# Output of a DFT surrogate

Q: What does ML-r2SCAN meta-GGA give for Ir2Y4O5 [P2/m]?
A: The least unscreened plasma energy over polarisations is 0.21 eV.

Task: estimate the ML-r2SCAN meta-GGA result for Zn2Pd2LaSr [P-3m1].
Answer: least unscreened plasma energy over polarisations 3.13 eV

Task: estimate the ML-r2SCAN meta-GGA result for CuIrScGe2 [I-4m2].
Answer: least unscreened plasma energy over polarisations 3.88 eV

Q: What does ML-r2SCAN meta-GGA give for SrSn3BiAu6 [C2/m]?
A: The least unscreened plasma energy over polarisations is 3.37 eV.

Task: estimate the ML-r2SCAN meta-GGA result for Ta3NiRu4 [I4/mmm].
Answer: least unscreened plasma energy over polarisations 2.62 eV

Task: estimate the ML-r2SCAN meta-GGA result for Ti2PtGa2 [P63/mmc].
Answer: least unscreened plasma energy over polarisations 2.29 eV

Q: What does ML-r2SCAN meta-GGA give for In4Ti2Mg [I4/mmm]?
A: The least unscreened plasma energy over polarisations is 2.99 eV.

Task: estimate the ML-r2SCAN meta-GGA result for La2Ni2S3Sn [Cmcm].
Answer: least unscreened plasma energy over polarisations 0.96 eV

Task: estimate the ML-r2SCAN meta-GGA result for Al2Au4AgMg [Cmmm].
Answer: least unscreened plasma energy over polarisations 7.54 eV

Q: What does ML-r2SCAN meta-GGA give for YPt2Zn2 [I4/mmm]?
A: The least unscreened plasma energy over polarisations is 5.28 eV.

Q: What does ML-r2SCAN meta-GGA give for Pd2CoIn5Ta5La [Immm]?
A: The least unscreened plasma energy over polarisations is 1.72 eV.

Q: What does ML-r2SCAN meta-GGA give for BiCuMg [P6_3mc]?
A: The least unscreened plasma energy over polarisations is 2.86 eV.

Q: What does ML-r2SCAN meta-GGA give for NbPd2 [P63/mmc]?
A: The least unscreened plasma energy over polarisations is 4.06 eV.

Task: estimate the ML-r2SCAN meta-GGA result for Au3Ba [R-3m].
Answer: least unscreened plasma energy over polarisations 2.32 eV

Task: estimate the ML-r2SCAN meta-GGA result for Al6Au2Rh [P-62m].
Answer: least unscreened plasma energy over polarisations 5.45 eV

Q: What does ML-r²SCAN+rVV10 give for Mg2K5Ge5Se4S4 [C2/m]?
A: The least unscreened plasma energy over polarisations is 0.10 eV.

Task: estimate the ML-r2SCAN meta-GGA result for TcTiZr [Imma].
Answer: least unscreened plasma energy over polarisations 3.54 eV

Q: What does ML-r2SCAN meta-GGA give for CuPt5Mg2 [Cmc2_1]?
A: The least unscreened plasma energy over polarisations is 3.76 eV.

Q: What does ML-r2SCAN meta-GGA give for Ga4ZrSc [Imm2]?
A: The least unscreened plasma energy over polarisations is 2.99 eV.

Q: What does ML-r²SCAN+rVV10 give for Rh3Sn2CuS2O4 [R-3m]?
A: The least unscreened plasma energy over polarisations is 0.99 eV.

Task: estimate the ML-r2SCAN meta-GGA result for Ga6LaCa5 [Cmmm].
Answer: least unscreened plasma energy over polarisations 4.51 eV

Task: estimate the ML-r2SCAN meta-GGA result for Al2AuRh5Mg2 [P4/mbm].
Answer: least unscreened plasma energy over polarisations 2.86 eV

Q: What does ML-r2SCAN meta-GGA give for FeTiCa2 [P4mm]?
A: The least unscreened plasma energy over polarisations is 2.01 eV.

Task: estimate the ML-r2SCAN meta-GGA result for HfZrMnIn [Cmmm].
Answer: least unscreened plasma energy over polarisations 2.29 eV